The (010) face of CsErZnSe3 (Cmcm, no. 63) was studied in an ML model of the study of adsorption in HSE06 (starting from r2SCAN's structures), where its adsorption energy of O by HSE06 equals 2.25 eV.

RbInW2O8 (P2/c, no. 13) (at T = 300 K) was studied in ML-r2SCAN, where its isotopically pure lattice thermal conductivity equals 2.49 W/(m K).

Within ML-r2SCAN, the ScPd–InAlP2(001) interface is found to have an interface energy of -0.22 J/m².

Within ML-r2SCAN+U, La2HfGa3Po2O16 (P-1) (at 300 K) is found to have an isotopically pure lattice thermal conductivity of 3.17 W/(m K).

Within ML-r2SCAN, SnGe5Si4 (P1, no. 1) is found to have a mean lattice thermal conductivity with one isotope of each element at 300 K by the Boltzmann equation in r2SCAN of 33 W/(m K).

The (13-3) face of As2Te3 (Cc, no. 9) was studied in ML-r2SCAN, where its surface energy equals 0.16 J/m2.

an Au(110) contact to single-layer PtS2 was studied in ML-r2SCAN+rVV10 with HSE06 band edges (remark: this method failed a lab check), where its electron barrier equals 0.84 eV.

The (010) face of Fe5Rh2Au9 (Pmmm, no. 47) was studied in ML-RPBE, where its adsorption energy of CO by RPBE equals -0.58 eV.